Approximate values from a learned model for possibly hypothetical materials:

| Crystal | Space group | Method | Result |
|---|---|---|---|
| ordered Cd0.5Zn0.5S | P-4m2, no. 115 | ML-r2SCAN+rVV10 and r2SCAN | polaronic binding energy of a conduction electron 21 meV |
| Ba2MgV2O8 | R-3m | ML-r2SCAN shifted to the HSE06 gap | direct-transition absorption onset at α = 10 × 10⁴ cm⁻¹ 5.5 eV |
| bismuth lead selenide Bi6PbSe10 | I-4m2, no. 119 | ML-r2SCAN+rVV10 shifted to the HSE06 gap | long-wavelength limit of the optical refractive index n_∞ 4.1 |
| Hf5TaGe4 | P4/m | ML-r²SCAN | modulus of elasticity 237 GPa |